Learned estimates of DFT results for real and hypothetical materials (not simulated directly)

ML-r2SCAN gives a neutral C vacancy in GeSiC2 [P3m1] (C-rich) a defect formation enthalpy ΔH_f of 3.4 eV.